Surrogate-model predictions

monoclinic ZrO2, extra H atom between lattice sites and W on the Zr sublattice on neighbouring sites by ML-HSE06 (remark: shallow levels aren't counted) → ε(-1/-2) − E_V 4.95 eV